crystal, space group, case, theory, remark, result
a-SiTeSe (atomic ratio Si:Te:Se = 19:72:9), -, -, ML-HSE06, a learned potential made the glass, predicted gap without tail states 1.5 eV
Mo (110)/fluorite-structured NiSi2 (111) interface, -, -, ML-r2SCAN+rVV10, this method failed a lab check, work of separation 3.9 J/m²
GaSe, R3m, P on Se's site, ML-r2SCAN+rVV10 with HSE06 band edges, further charges may be stable, transition level above valence band (0/-1) 0.1 eV
monoclinic Al2O3 (100) on an Al6Ge5 (10-11) substrate, -, -, ML-r2SCAN+rVV10 with HSE06 band edges, -, valence offset (film less substrate) -4.4 eV
rhombohedral Sc4Au3Fe, #166, -, ML-r2SCAN, -, plasma frequency 4.2 eV
orthorhombic Tl2ThTe3, #62, -, ML-r2SCAN+rVV10, -, hole mass 0.6 m_e
triclinic CuP2O6 (copper metaphosphate), #2, (1 0 1) slab, ML-r2SCAN+U+rVV10, -, ionization energy 8.3 eV
TlSrSI, R3m, -, ML-r2SCAN+rVV10, -, energy of formation -1.5 eV/atom
orthorhombic ScZrN, #74, -, ML-r2SCAN, -, predicted band gap 0.0 eV
Pd(111) on Al-ended LiAlO2(101) (γ-LiAlO2 structure), -, -, ML-r2SCAN+rVV10 with HSE06 band edges, -, electron barrier 3.7 eV
hexagonal InSi5Ge2B, #190, -, ML-r2SCAN, -, electronic permittivity by r2SCAN 14
a-Sr0.6Zr0.4O1.02N0.25 on a 4H-SiC substrate, -, -, ML-r2SCAN with hybrid band edges, a learned potential made the glass; this method failed a lab check, electron barrier -0.1 eV
monoclinic LiSr2Ni4AlO8, #10, (1 1 0) slab, ML-r2SCAN+U, -, ionization energy 4.0 eV
"junction between AgSbO3 and LaGaxSc1−xO3 (x = 0.25), pseudomorphic on NdScO3(001)", -, -, an ML model of a dielectric-dependent hybrid + spin-orbit coupling, this method failed a lab check, electron barrier from the first layer into the second 3.9 eV
LaBi (100) deposited on tetragonal PbTiO3 (100), -, -, ML-r2SCAN+rVV10 with HSE06 band edges, this method failed a lab check, electron barrier 0.2 eV
Y2Au3, P4/mbm, -, ML-r2SCAN, -, plasma frequency 4.1 eV
monoclinic Co2CO3, #15, -, ML-HSE06, -, predicted band gap 3.5 eV
KSmS2 (10-14) on GaF3 (10-14), -, -, ML-r2SCAN+rVV10, this method failed a lab check, work of separation 1.0 J/m²
monoclinic Sc2Ti2GeSi, #8, -, ML-r2SCAN, -, energy of formation -0.7 eV/atom
W, Pm-3n, dilute Sn solute, ML-r2SCAN, -, heat of solution from its element 1.6 eV
monoclinic NiAlBi, #14, -, ML-r2SCAN, -, plasma frequency 3.9 eV
monoclinic Pr25Ga9Ge6, #8, (1 1 1) slab, ML-r2SCAN, -, surface energy 1.0 J/m2
orthorhombic Y3ScS6, #58, "(1 1 0) slab, from the bulk band edges", ML-r2SCAN, -, ionization energy 6.0 eV
RbLiPaCl6, P-31c, -, ML-HSE06, -, predicted band gap 3.5 eV